ML estimates for known or invented materials (not simulated directly)

RbHg₄Sb₃ [P4/mmm, No. 123] was studied in ML-r2SCAN meta-GGA, where its electron polaron mass equals 0.216 m_e.